Surrogate-model predictions

When orthorhombic ZrSi$_{2}$ (001) on monoclinic In$_{6}$S$_{7}$ (001) is calculated with surrogate r2SCAN+rVV10 (remark: this method failed a lab check: work of separation), the interfacial work of separation is 1.24 J/m^2.

We ran surrogate r2SCAN+rVV10 on cubic NbN (100) on cubic Li (110) and found that its interfacial work of separation is 1.7 J/m^2.

When P4/mbm Hf3Ge2(110) on I4/mmm TiGa3(112) is calculated with surrogate r2SCAN+rVV10, the interfacial work of separation is 3.15 J/m^2.

When cubic Cr (110) on tetragonal KrF$_{2}$ (101) is calculated with surrogate r2SCAN+rVV10 (remark: this method failed a lab check: work of separation), the interfacial work of separation is 9.31 J/m^2.

We ran surrogate r2SCAN+rVV10 on cubic Nb (111) on cubic Al (100) and found that its interfacial work of separation is 3.85 J/m^2.

We ran surrogate r2SCAN+rVV10 on Fm-3m La(100) on P6222 TaGe2(10-11) and found that its interfacial work of separation is 3.11 J/m^2.

When Sb (0001) deposited on BaF$_{2}$ (110) is calculated with surrogate r2SCAN+rVV10 (remark: this method failed a lab check: a work of adhesion's change between two substrates), the interfacial work of separation is 0.2 J/m^2.

When Cmcm YGe3(001) on R-3m RbDyO2(0001) is calculated with surrogate r2SCAN+rVV10 (remark: this method failed a lab check: work of separation), the interfacial work of separation is 0.35 J/m^2.

When cubic YZn (111) on trigonal MgI$_{2}$ (0001) is calculated with surrogate r2SCAN+rVV10 (remark: this method failed a lab check: work of separation), the interfacial work of separation is 0.45 J/m^2.

We ran surrogate r2SCAN+rVV10 on Co (0001) deposited on LiCl (001) (remark: this method failed a lab check: a work of adhesion's change between two substrates) and found that its interfacial work of separation is 0.4 J/m^2.

When cubic YH$_{2}$ (111) on orthorhombic AlInN$_{2}$ (010) [wurtzite (10-10)] is calculated with surrogate r2SCAN+rVV10 (remark: this method failed a lab check: work of separation), the interfacial work of separation is 1.91 J/m^2.

We ran surrogate r2SCAN+rVV10 on orthorhombic CaSnO$_{3}$ (010) on cubic Si (100) and found that its interfacial work of separation is 2.03 J/m^2.

We ran surrogate r2SCAN+rVV10 on cubic Rb$_{3}$AuO (100) on cubic BeTe (100) and found that its interfacial work of separation is 1.18 J/m^2.

We ran surrogate r2SCAN+rVV10 on orthorhombic HfSi$_{2}$ (021) on cubic Fe (110) and found that its interfacial work of separation is 3.83 J/m^2.

When Fm-3m Rh(111) on I4/mmm HfH2(112) is calculated with surrogate r2SCAN+rVV10, the interfacial work of separation is 3.79 J/m^2.

We ran surrogate r2SCAN+rVV10 on monoclinic Te$_{2}$O$_{5}$ (100) on cubic Be$_{2}$C (111) and found that its interfacial work of separation is 1.93 J/m^2.

When cubic RbGeI$_{3}$ (110) on orthorhombic LaYO$_{3}$ (001) is calculated with surrogate r2SCAN+rVV10, the interfacial work of separation is 0.43 J/m^2.

When rhombohedral LaCuO$_{3}$ (11$\bar{2}$0) on cubic NbIr$_{3}$ (110) is calculated with surrogate r2SCAN+rVV10, the interfacial work of separation is 4.22 J/m^2.

We ran surrogate r2SCAN+rVV10 on V (110) deposited on MoN (10$\bar{1}$0) (remark: this method has passed no lab check, and failed one on pairs that react) and found that its interfacial work of separation is 5.14 J/m^2.

When hexagonal LaCu$_{2}$ (10$\bar{1}$1) on cubic AlAs (111)A is calculated with surrogate r2SCAN+rVV10 (remark: this method failed a lab check: work of separation), the interfacial work of separation is 1.69 J/m^2.

We ran surrogate r2SCAN+rVV10 on orthorhombic PdSi (101) on hexagonal Nb$_{3}$S$_{4}$ (11$\bar{2}$0) and found that its interfacial work of separation is 1.26 J/m^2.

When cubic Ta (100) on cubic Nb$_{3}$Pt (100) is calculated with surrogate r2SCAN+rVV10, the interfacial work of separation is 4.62 J/m^2.

When cubic ZnSe (111)A on cubic AlAs (111)A is calculated with surrogate r2SCAN+rVV10, the interfacial work of separation is 1.05 J/m^2.

We ran surrogate r2SCAN+rVV10 on orthorhombic Nb$_{2}$C (100) on hexagonal Ta$_{5}$N$_{6}$ (0001) and found that its interfacial work of separation is 4.43 J/m^2.

When Pm-3m HfRu(110) on P-3m1 Mg3Sb2(10-11) is calculated with surrogate r2SCAN+rVV10 (remark: this method failed a lab check: work of separation), the interfacial work of separation is 1.89 J/m^2.

We ran surrogate r2SCAN+rVV10 on P4/mmm CuAu(101) on Pm-3m CoGa(110) and found that its interfacial work of separation is 2.7 J/m^2.

When R-3c Zr3O(10-11) on R-3 CaSnO3(10-14) is calculated with surrogate r2SCAN+rVV10 (remark: this method failed a lab check: work of separation), the interfacial work of separation is 3.16 J/m^2.

When cubic Au (110) on rhombohedral Pt$_{3}$Te$_{4}$ (0001) is calculated with surrogate r2SCAN+rVV10, the interfacial work of separation is 1.26 J/m^2.

When hexagonal Tb (0001) on trigonal Pr$_{2}$O$_{2}$S (0001) is calculated with surrogate r2SCAN+rVV10 (remark: this method failed a lab check: work of separation), the interfacial work of separation is 1.95 J/m^2.

We ran surrogate r2SCAN+rVV10 on Cd (0001) deposited on rutile-type TiO$_{2}$ (101) (remark: this method failed a lab check: a work of adhesion's change between two substrates) and found that its interfacial work of separation is 0.58 J/m^2.

When Pm-3m MgPd(111) on P6/mmm ThIr5(0001) is calculated with surrogate r2SCAN+rVV10, the interfacial work of separation is 3.7 J/m^2.

When P4/mbm Hf3Ge2(100) on P63mc MgTe(10-10) is calculated with surrogate r2SCAN+rVV10 (remark: this method failed a lab check: work of separation), the interfacial work of separation is 1.29 J/m^2.